Neural-network predictions

[ML-DD-RSH-CAM] orthorhombic copper zinc germanium sulfide [Pmn21], As_{S} (remark: further charges may be stable): acceptor level (0/-) above E_v = 1.28 eV
[ML-r2SCAN meta-GGA] CaTi2Al20 [Fd-3m]: elastic shear modulus = 61 GPa
[ML-r2SCAN meta-GGA] bcc chromium, isolated Al impurity: dissolution energy from the elemental solute = -0.40 eV
[ML-r2SCAN meta-GGA] tetragonal calcium cadmium antimonide Ca4Cd3Sb(101) surface [I4/mmm]: E_surf = 0.71 J m-2
[ML-r²SCAN with HSE06 band edges] tetragonal Sr2CaBN3 [P4/mmm], vanadium at the calcium position, growth conditions giving the lowest defect formation energy (remark: further charges may be stable): defect formation energy E^f for a mid-gap Fermi level = 2.07 eV
[ML-r²SCAN+U+rVV10] trigonal potassium yttrium manganese bromide KYMnBr6 [P312]: effective mass of electrons = 5.1 mₑ
[ML-r2SCAN meta-GGA] La2Gd3Sc3V8O32 [C222]: ε_inf = 4.11
[ML-r²SCAN+rVV10] triclinic KBOF3(001) surface [P-1]: E_vac − E_VBM = 6.98 eV